| crystal | space group | system | method | solution energy relative to the elemental solute [eV] |
|---|---|---|---|---|
| hexagonal Pd | P6$_{3}$/mmc, No. 194 | aluminum dissolved at low concentration | ML-r2SCAN meta-GGA | -2.67 |
| hexagonal Sc | P6$_{3}$/mmc, No. 194 | titanium dissolved at low concentration | ML-r2SCAN meta-GGA | 0.48 |